Machine-learning estimates, not calculations

ML-HSE06 run on monoclinic Ga2O3, Zn on Ga's site next to interstitial Ni finished: binding energy (positive if they attract) (Zn_Ga(-1) + Ni_i(+1) → Zn_Ga–Ni_i(0)) = 0.75 eV
estimated HSE06 run on bixbyite In2O3 [Ia-3], complex of nitrogen on the oxygen site and substitutional sodium on the indium sublattice finished: energy gain upon N_O(+2) + Na_In(-2) → N_O–Na_In(0) = 2.36 eV
ML-estimated HSE06 run on 4H-SiC, S atom occupying a C site beside S on the C site finished: binding energy when E_F lies at the valence band's top = -1.84 eV
surrogate HSE06 run on ZrSiO4 [I41/amd], substitutional Hf on the Si sublattice paired with substitutional N on the O sublattice (remark: shallow levels aren't counted) finished: +5/+4 thermodynamic level (from VBM) = 0.88 eV
ML-HSE06 run on wurtzite AlN [P63mc], Ta at a site normally held by Al in the first coordination shell of a single Mn interstitial finished: binding energy (attraction positive) for Ta_Al(+2) + Mn_i(+2) → Ta_Al–Mn_i(+4) = -1.64 eV
ML-HSE06 run on hexagonal BN, C on N's site next to Mg on B's site (remark: shallow levels aren't counted) finished: +2/+1 level, VBM-referenced = 0.45 eV
ML-HSE06 run on α-quartz SiO2, Se replacing an O atom beside a B_Si substitution (remark: shallow levels aren't counted) finished: (+1/0) level measured from the valence band maximum = 2.5 eV
surrogate HSE06 run on β-Si3N4, V_Si-Fe_i complex finished: fixed-charge binding energy (q = 0) = 4.67 eV
ML-HSE06 run on zinc-blende SiGe [F-43m], one Na atom in place of a host Ge atom directly beside substitutional Zr on the Si site, an ordered alloy finished: defect-pair binding energy for Na_Ge(+1) + Zr_Si(0) → Na_Ge–Zr_Si(+1) = 0.62 eV
estimated HSE06 run on silicon, Mg occupying one Si site directly beside the O_i defect (remark: shallow levels aren't counted) finished: transition level above valence band (0/-1) = 1.01 eV
ML-HSE06 run on HfO2 [Pca21], migration of interstitial N, polar orthorhombic, charge +3 finished: migration barrier = 0.97 eV
ML-HSE06 run on bulk 2H-MoS2, mobile interstitial Lu in the +3 charge state finished: migration barrier = 1.45 eV